compound & symmetry & method & electron effective mass [m_e] \\
\hline
Cr$_3$Mo$_6$O$_{24}$Te & P1 & ML-r²SCAN+U & 8.7 \\
Ba$_3$F$_{12}$K$_4$ & C2/m & ML-r²SCAN+U & 13.3 \\
Ge$_3$InLa$_9$S$_{21}$ & R3 & ML-DFT (r2SCAN) & 1.48 \\
ordered Sr$_{0.25}$Ca$_{0.75}$Se & P4/mmm & ML-DFT (r2SCAN) & 0.41 \\
BaC$_2$Hf$_2$K$_4$O$_{12}$Sr & R$\bar{3}$m & ML-DFT (r2SCAN) & 0.92 \\
RbAg(HCl2)2 & I222 & ML-DFT (r2SCAN) & 0.47 \\
Ag$_2$S$_4$SrTi & I222 & ML-DFT (r2SCAN) & 1.30 \\
HoPtSb & F-43m & ML-DFT (r2SCAN) & 0.083 \\